Surrogate-model predictions

* 2H-MoS2 (P63/mmc), Mg on Mo's site next to Si on Mo's site: surrogate HSE06 hybrid DFT binding energy of the complex (($\mathrm{Mg_{Mo}}$-$\mathrm{Si_{Mo}}$)$^{2-}$ formed from $\mathrm{Mg_{Mo}}^{-}$ + $\mathrm{Si_{Mo}}^{-}$, positive = bound) 0.64 eV